Crystal & Symmetry & System & Functional & Migration barrier [eV] \\
\hline
HfSi2 & Fddd & Si migration by the interstitial mechanism, path: the easiest & ML-r2SCAN on a learned potential's paths & 0.2 \\
lead sulphide & Pnma, #62 & migration of the S vacancy, ion charge: -2, path: the easiest & ML-HSE06 on a learned potential's paths & 0.6 \\
sodium tetrathiotantalate & I-43m, #217 & migration of the Na vacancy, ion charge: 1, path: the easiest & ML-r2SCAN+rVV10 on a learned potential's paths & 0.3 \\
ruthenium metal & P6$_3$/mmc, #194 & migration of the Ru vacancy, path: the easiest & ML-r2SCAN on a learned potential's paths & 2.0 \\
scandium disilicide & Cmcm, #63 & migration of the Si vacancy, path: the easiest & ML-r2SCAN on a learned potential's paths & 0.4 \\
ZnY$_2$GeO$_6$ & Pca2$_1$, #29 & migration of the Y vacancy, ion charge: 3, path: the easiest & ML-r2SCAN on a learned potential's paths & 2.2 \\
tungsten diboride & P4/mmm, #123 & migration of the B vacancy, path: the easiest & ML-HSE06 on a learned potential's paths & 1.1 \\
CrInO$_3$ & R3c, #161 & migration of the O vacancy, ion charge: -2, path: the easiest & ML-r2SCAN on a learned potential's paths & 1.0 \\